Ba6AsCl6F27 (P-421m) was studied in ML-DFT (r2SCAN), where its r2SCAN electronic dielectric constant equals 2.36.
CaNi47Fe16 (#139) was studied in ML-DFT (r2SCAN), where its bulk modulus equals 199 GPa.
Within ML-DFT (r2SCAN), Nb4KrF22 (#2) is found to have an optical permittivity ε_opt of 2.26.
RbCoNpTe3 (Cmcm) was studied in ML-DFT (r2SCAN), where its effective mass (holes) equals 1.61 m0.
Sr3Ca3MoSO12 (#4) was studied in ML-DFT (r2SCAN), where its effective mass (holes) equals 11.1 m0.
Within ML-HSE06 + spin-orbit coupling, the In0.375Al0.625As0.1875P0.8125/Al0.125Ga0.875As0.8125Sb0.1875 heterojunction, pseudomorphic on InP(001) (remark: this method failed a lab check) is found to have an electron barrier from the first layer into the second layer of -0.23 eV.
Within ML-r2SCAN and HSE06, NiGeTeO6 (#149) is found to have an optical permittivity ε_opt of 3.81.
the InxGa1−xP (x = 0.3125)/AlxGa1−xAs (x = 0.6875) heterojunction, pseudomorphic on GaAs(110) was studied in ML-HSE06 + spin-orbit coupling (remark: this method failed a lab check), where its electron barrier from the first layer into the second layer equals 0.07 eV.
Within ML-DFT (r2SCAN), TiFe2Si2 (#57) (remark: without LO-TO splitting) is found to have a top zone-centre optical mode of 480 cm⁻¹.
Si0.52Sr0.2Al0.15Li0.13O1.53 glass was studied in ML-r2SCAN+rVV10 (remark: a learned potential made the glass), where its elastic modulus (E) equals 68 GPa.
Pnma SrY2O4(100) on R3m BaTiO3(11-20), fit 2 was studied in ML-r2SCAN+rVV10 with HSE06 band edges, where its hole barrier from the film into the substrate equals 0.67 eV.
Within ML-DFT (r2SCAN), Mg3Rh5 (P4/mmm) is found to have a plasma energy of 4.75 eV.